Neither calculated nor measured, every value below is a machine-learned model's estimate of what the named method would find. Some random noise has been added.

If ML-r2SCAN is used for the Ni3Ge (Cu3Au type)/Ge(111) heterointerface hosting B at a site normally held by Ge (remark: an idealized interface), the resulting segregation energy (energy change on moving the dopant from inside the semiconductor to its most stable interface site) is -0.6 eV.
Entry for Li(110) bonded to N-ended ε-Fe2N-type Ta2N(-12-11) with 3.9 atoms of F per square nanometre in between (remark: not checked against measurements): ML-r2SCAN impurity-modified work of separation = about 2.1 J/m2.
The relaxed work of adhesion that ML-r2SCAN assigns to AgMg(110) in contact with MoB2(10-14) (rhombohedral MoB2 structure) across an interface containing N at 0.17 monolayer coverage (remark: not checked against measurements) is 1.8 J/m².
Turning to Zr at an interstitial site at the interface of Si(111) with an overlayer of WP2 (remark: an idealized interface), the ML-r2SCAN interface segregation energy amounts to about -2.7 eV.
Next is the 1NN complex of the Li interstitial with a substitutional Ru atom in germanium, where ML-HSE06 puts the pairing energy (isolated neutral defects minus neutral pair, positive if bound) at 0.67 eV.
For the Mo_i defect at the interface of Si(111) with an overlayer of WGe2 (remark: an idealized interface), the best-site segregation energy (interface minus semiconductor interior) expected from ML-r2SCAN is -2.10 eV.
Going by ML-r2SCAN, the solute segregation energy (energy with the dopant at its preferred interface site less that with it in the semiconductor) for Be on SiGe(001) with a single Mn interstitial at the interface (remark: an idealized interface) should be -2.7 eV.
Our ML-HSE06 estimate of the binding energy (neutral pair relative to its separate neutral parts, positive if bound) for SiGe, ordered as zinc blende (the real alloy is random) containing substitutional Ru on the Si site and Ni at a site normally held by Ge as nearest neighbours is 0.6 eV.
For the attachment energy (one extra neutral interstitial joining a neutral cluster, positive if bound) of the Cl_i defect bound to the vacancy-centred TeV cluster in Si (Fd-3m), ML-HSE06 yields 3.7 eV.
In this work, the separation energy per unit area (after relaxation, impurity kept on the side that minimizes the energy) for an overlayer of Ni(001) on N-ended TaN(11-21) (ε-TaN structure) with a sheet density of 8.6e14 F atoms per cm² at the buried interface (remark: not checked against measurements) at the ML-r2SCAN level is 0.50 J/m2.
We consider Mn at an interstitial site at the buried interface of SrSi (relaxed from COD 1538529)-covered SiGe(110) (remark: an idealized interface), for which the ML-r2SCAN dopant segregation energy (positive if the dopant prefers the semiconductor interior to every interface site) is about -1.2 eV.
ML-r2SCAN predicts the segregation energy (negative when the best interface site is more stable than a site inside the semiconductor) for an interface between Hf5Si3 (Mn5Si3 type) and Si(111) containing substitutional Sn on the Si site (remark: an idealized interface) to be about -0.1 eV.
Based on ML-r2SCAN, the work of separation for a layer of Ag(111) on a substrate of FeB-type HfSi(111) with C at 0.46 monolayer coverage sandwiched between them (remark: not checked against measurements) is estimated at 1.2 J/m2.
For Pd at a site normally held by Si and one Cl atom in an interstitial position on neighbouring sites in silicon, ML-HSE06 gives the pair dissociation energy (energy needed to split the neutral pair into isolated neutral defects) as about 1.71 eV.
For a film of Cr(110) on Pb-ended tetragonal perovskite-type PbTiO3(100) with a sheet density of 1.0e15 N atoms per cm² at the interface (remark: this method failed a lab check: a work of adhesion's change between two substrates), the ML-r2SCAN+rVV10 work of separation (relaxed, with the impurity staying on whichever surface gives the lower energy) is about 0.6 J/m².
System: a complex of one Zn atom in place of a host Si atom and one Zn atom in place of a host Si atom at nearest-neighbour separation in SiGe, ordered as zinc blende (the real alloy is random); functional: ML-HSE06; neutral complex binding energy: 0.8 eV.
Our ML-HSE06 estimate of the binding energy (cost of moving the two defects far apart, all species neutral) for substitutional As on the Be site directly beside one Au atom in an interstitial position in BeO is 3.3 eV.
